These calculated values have been blurred a little, so none is exact.

We consider a Sb/Ga2AsSb(001) stack (remark: this method failed a lab check: a barrier's change between two contacts on one III–V crystal; this method failed a lab check: a barrier's change between two nitrides or other such compounds on Si or Ge), for which the approximate r2SCAN with HSE06 band edges hole barrier height is -0.4 eV.
The approximate r²SCAN data give the shift of the VBO and CBO (InAs − GaSb) for N substituting for Sb at the InAs/GaSb(001) heterointerface (1.33 × 10¹⁴ atoms per square centimeter) as about 0.09 eV.
For the diffusion barrier in the (0 1 0) plane (upper limit) of diffusion of interstitial Cr in polar orthorhombic HfO2 (q=+3, unpaired electrons: 3), approximate r²SCAN yields 3.5 eV.
The rigid work of separation for largely disordered Cu3Ba deposited on a-Al2O3, with 4.5 interfacial O atoms per nm² (remark: a learned potential made the glass), according to approximate r²SCAN, is about 2.1 J/m^2.
What does approximate r2SCAN (VASP, relaxed, k points: 4) give for the segregation energy ΔE_seg vs. bulk of the As-for-Ge substitution at plane 1, site 2 (2 Ge + 2 Si coordination) in a-Ti0.50(Si,Ge)0.50-on-Si0.5Ge0.5 contact sample 7? about -0.4 eV.
Approximate r²SCAN puts the ΔE_seg (deepest site) for C in the Ir matrix (T = 900 K) at -1.63 eV.
At the approximate HSE level, the (2+/+) level's depth below the conduction band minimum for the C_Ga–In_Ga pair in hexagonal GaN is 2.51 eV.
